Properties predicted by machine learning for known or invented materials (not calculations):

compound  method  electron barrier [eV]
TiN (001)/Li2O (110) interface  ML-r2SCAN+rVV10 with HSE06 band edges  2.65
Re(0001) on HfO2(001) (baddeleyite structure)  ML-r2SCAN+rVV10 with HSE06 band edges  1.80
Ir (001)/BaO-terminated BaZrO3 (001) interface  ML-r2SCAN+rVV10 with HSE06 band edges  1.89
Hf (0001)/LiTaO3 (10−10) interface  ML-r2SCAN+rVV10 with HSE06 band edges  0.66
Tl (0001)/LaAlO3 (10−10) interface  ML-r2SCAN+rVV10 with HSE06 band edges  1.44
Ba(110) on Li2SiO3(100) (lithium metasilicate structure)  ML-r2SCAN+rVV10 with HSE06 band edges  1.20
Sb (0001)/Mg2SiO4 (100) interface  ML-r2SCAN+rVV10 with HSE06 band edges  4.32
Ce (001)/corundum-structured In2O3 (01−12) interface  ML-r2SCAN+rVV10 with HSE06 band edges  -0.73
Cu3Au(111) on KBr(001) (rock salt structure)  ML-r2SCAN+rVV10 with HSE06 band edges  2.59
V (110)/ZnF2 (110) interface  ML-r2SCAN+rVV10 with HSE06 band edges  1.34
Co(0001) on BaWO4(001) (scheelite structure)  ML-r2SCAN+rVV10 with HSE06 band edges  2.02
Hf (0001)/AlPO4 (10−12) interface  ML-r2SCAN+rVV10 with HSE06 band edges  2.59
Os(0001) on MgWO4(010) (wolframite structure)  ML-r2SCAN+rVV10 with HSE06 band edges  0.76
Ce (001)/NaCl (110) interface  ML-r2SCAN+rVV10 with HSE06 band edges  1.26
Fe (110)/tetragonal zirconia-structured HfO2 (001) interface  ML-r2SCAN+rVV10 with HSE06 band edges  1.85
Os(0001) on Li2O(110) (antifluorite structure)  ML-r2SCAN+rVV10 with HSE06 band edges  3.74
Pd (111)/Ti-terminated CaTiO3 (010) interface  ML-r2SCAN+rVV10 with HSE06 band edges  1.00
Pt3Sn (111)/LiYF4 (112) interface  ML-r2SCAN+rVV10 with HSE06 band edges  4.71
Fe (110)/CaF2 (111) interface  ML-r2SCAN+rVV10 with HSE06 band edges  3.43
Cd (0001)/polar orthorhombic hafnia-structured ZrO2 (210) interface  ML-r2SCAN+rVV10 with HSE06 band edges  1.75
Pt (111)/PbF2 (110) interface  ML-r2SCAN+rVV10 with HSE06 band edges  3.34
Ga (010)/LaAlO3 (10−14) interface  ML-r2SCAN+rVV10 with HSE06 band edges  1.44
TiAl (101)/rutile-structured SiO2 (110) interface  ML-r2SCAN+rVV10 with HSE06 band edges  3.37
Pd(111) on SiC(10−10) (4H structure)  ML-r2SCAN+rVV10 with HSE06 band edges  1.90